Estimated by a model fitted to DFT

We ran ML-predicted r²SCAN+rVV10 on hexagonal LiO(10$\bar{1}$2)/matlockite-type PbBrF(001) and found that its work of separation is 0.6 J/m².